Estimates for ideal, clean interfaces

compound; method; remark; ideal work of separation [J/m2]
P63/mmc Zr(0001) on an I-42m Cu2HgGeS4(103) substrate; estimated r²SCAN+rVV10; this method failed a lab check: work of separation; 3.6